Estimates, from a fitted model

# ML-estimated bandgap [electronvolts]; ML-estimated average atomic volume [Å³ per atom]; ML-estimated formation enthalpy [eV/atom]; ML-estimated melting point [K]
C2/m Sc2NBr3: 2.71 23 -2.04 1224
P4/nmm LaGdSTeO: 1.96 24 -2.79 1883
Ca2NbCr0.94Au0.06O6: 2.31 11.5 -3.04 2348
Be3P2: 1.56 12.8 -0.49 1981
P2_1/c Cu0.0796TeAg1.9104: 0.30 23 -0.13 1080
ZrTe0.07S1.93: 1.54 23 -1.74 1627
Sr0.8Ca0.2O: 5.56 16.3 -3.11 2537
Zn0.66Mg0.34WO4: 3.91 11.1 -2.28 1451
Cd0.04Sr0.96O: 5.30 16.9 -3.00 2482
P-3m1 Gd1.88Y0.12O3: 5.53 15.6 -3.80 2483
BaNdCuSe3: 1.94 27 -1.80 1506
Ta1.4Nb0.6CdP6O21: 4.06 14.2 -2.53 1252
Cs3P: 1.05 43 -0.39 752
Na3YAs2: 1.20 23 -0.89 1323
Cu1.8Ag0.2ZnSnS4: 1.49 20 -0.58 1246
Cs2ZnI4: 4.41 47 -1.40 736
Sr0.9Ba0.1Ga2Te4: 1.14 33 -0.87 1161
KTeI3: 1.47 43 -0.73 619
KYSe2: 3.27 29 -2.02 1719
Bi2Te1.04S1.96: 0.32 28 -0.27 1001
LiAlC16Br12O4F24: 2.93 17.5 -1.22 342
I4/mmm Eu2TiO2Te2: 0.66 22 -2.49 1554
Bi3HI4O12: 3.03 15.8 -0.77 814
PtSO: 1.20 15.7 -0.50 1094